Estimates from a network trained on simulations for known or invented materials (not calculations):

Crystal, Space group, Method, Largest thickness-shear coupling k² [%]
tetragonal SnBe2GeAs4, I-4, ML-r²SCAN, 0.2